Surrogate-model predictions

formula  functional  remark  W_sep [J/m²]
film of cubic Sc3InN (110) on rutile RuO2 (110)  ML-estimated r2SCAN+rVV10  -  4.39
film of cubic Nb3Ge (110) on rhombohedral LaAlO3 (10-14)  ML-estimated r2SCAN+rVV10  this method failed a lab check: work of separation  2.17
film of hexagonal TiB2 (10-12) on orthorhombic RbO (011)  ML-estimated r2SCAN+rVV10  this method failed a lab check: work of separation  0.61
P42/mnm CrO2(110) on F-43m ScPdSb(110)  ML-estimated r2SCAN+rVV10  this method failed a lab check: work of separation  2.56